ML-r2SCAN predicts that orthorhombic ZnPt4Tb (Cmmm) has an imaginary part of the interband dielectric function at 5 eV of 6.45. ML-r2SCAN predicts that monoclinic BiAlRh3 (C2/m) has an imaginary part of the interband dielectric function at 5 eV of 8.01.